OK so NiI has an ML-estimated shear modulus of 12.4 GPa.
In addition, the ML-estimated ΔH_f of Sr6EuB4N9 is -1.36 eV/atom.
In hexagonal Ca3La2P7Au9 (P-6) the ML-estimated a-axis lattice constant is 0.856 nm at room temperature.
Take the ML-estimated highest optical phonon frequency of Ba3Ge2S6 to be 397 cm⁻¹.